Surrogate-model predictions

crystal & space group & system & method & remark & result \\
\hline
hafnia & Pca21, no. 29 & Ru hopping between interstitial positions, polar orthorhombic, +2 charge state & surrogate hybrid DFT (HSE06) & - & migration barrier 3.28 eV \\
3C-silicon carbide & F-43m, no. 216 & Ga–P complex (Ga(C)–P(Si)) & ML-predicted hybrid DFT (HSE06) & shallow levels aren't counted & transition level below conduction band (+2/+1) 2.14 eV \\
diamond cubic Si & Fd-3m & S on Si's site next to interstitial vanadium (V, which isn't a vacancy) & ML-predicted hybrid DFT (HSE06) & shallow levels aren't counted & transition level below conduction band (+2/+1) 1.1 eV \\
wurtzite ZnO & P63mc & S on O's site next to interstitial Cr & ML-predicted hybrid DFT (HSE06) & shallow levels aren't counted & transition level below conduction band (+3/+2) 1.95 eV \\
α-aluminum oxide & R-3c, no. 167 & Y–Zr complex (Y(Al)–Zr(Al)) & estimated hybrid DFT (HSE06) & - & binding energy (positive if they attract) (Y_Al(0) + Zr_Al(-1) + e⁻ → Y_Al–Zr_Al(-2)) 0.97 eV \\
alpha-gallium nitride & - & Mo–Sn complex (Mo(Ga)–Sn(Ga)) & estimated hybrid DFT (HSE06) & - & binding energy (positive if they attract) (between neutral defects) 0.13 eV \\
monoclinic zirconium dioxide & P21/c, no. 14 & Al–Te complex (Al(Zr)–Te(O)) & estimated hybrid DFT (HSE06) & - & binding energy (positive if they attract) (Fermi level at mid-gap) 1.54 eV \\
carbon & Fd-3m, no. 227 & As–Y complex (As(C)–Y(C)) & ML-estimated hybrid DFT (HSE06) & - & binding energy (positive if they attract) (between neutral defects) 3.44 eV \\